Properties predicted by machine learning for real and hypothetical materials:

When Sr2ZrZn4Ga3 in P-4m2, no. 115 is calculated with ML-r2SCAN, the real permittivity ε′ at 633 nm is -1.
We ran ML-r2SCAN on Pd3Hf2Sn in Cmcm, no. 63 and found that its real permittivity ε′ at 633 nm is 2.
We ran ML-r2SCAN on Sr2MgIn3Sn4 in P-4m2, no. 115 and found that its real permittivity ε′ at 633 nm is 4.
When La2Ni4PdGe3 in P-4m2, no. 115 is calculated with ML-r2SCAN, the real permittivity ε′ at 633 nm is -3.